1. Sr3HfTeP7 in Immm, #71, neutral Vac_Hf, Hf-rich regime: ML-r2SCAN+rVV10 E_form 4.60 eV
2. ZrRuSn2 in Pmn2_1, #31: ML-r2SCAN+rVV10 E_form -0.40 eV per atom
3. PdHfS2 in P3m1, #156: ML-DFT-HSE06 predicted band gap Eg 1.34 eV
4. NiZnH in P4/mmm, (112) surface: an ML model of the study of adsorption in HSE06 (starting from r2SCAN's structures) E_ads(H) from HSE06 -0.35 eV
5. amorphous (MgO)0.47(TiO2)0.36(SiO2)0.17: ML-DFT-r2SCAN (remark: a learned potential made the glass) formation energy per atom -2.98 eV per atom
6. amorphous (Al2O3)0.57(Y2O3)0.43: ML-r2SCAN+rVV10 (remark: a learned potential made the glass) formation energy per atom -3.52 eV per atom
7. Mn3Nb8FePdW2 in P3m1: ML-DFT-r2SCAN predicted band gap Eg 0.00 eV
8. Sc2Sn2O7 in C2/m, Eu dopant on a Sc site: ML-r2SCAN with HSE06 band edges (remark: further charges may be stable) acceptor ionization energy (0/-) 4.06 eV
9. MnGeO4 in P2/c, #13, vacancy-mediated O self-diffusion, ion charge: -2, path: the easiest: ML-r2SCAN on a learned potential's paths Em 1.48 eV
10. Mg2CuC in P6_3/mmc, #194: ML-DFT-r2SCAN intrinsic resistivity at 300 K 9.2 uOhm cm
11. AgCaSeF in Pmma, #51: ML-DFT-r2SCAN E_form -2.19 eV per atom
12. Sr2GaNbO6 in Fm-3m, #225, interstitial Sr diffusion, ion charge: 2, path: the easiest: ML-HSE06 on a learned potential's paths Em 1.20 eV